Output of a DFT surrogate for materials that may not exist (not calculations).

- Sr2CdTiS5 (Cmc2_1): ML-HSE electronic contribution to the dielectric constant 6.47
- BePtO3 (R-3c): ML-HSE electronic contribution to the dielectric constant 6.39
- Sr9Hg2Se9 (I4/mmm): ML-r²SCAN r2SCAN high-frequency relative permittivity 5.69
- In3GaH4O8 (Pnma): ML-HSE06, on the structure from r2SCANh HSE06 electronic dielectric constant 3.40
- GeMo2O6 (Pnnm): ML-HSE electronic contribution to the dielectric constant 6.82
- Ba3WO6 (Pna21): ML-r2SCAN+U and HSE06 electronic contribution to the dielectric constant 3.88
- FeNbO4 (C2/m): ML-HSE electronic contribution to the dielectric constant 4.69
- YFeO4 (P2_1/c): ML-HSE electronic contribution to the dielectric constant 7.11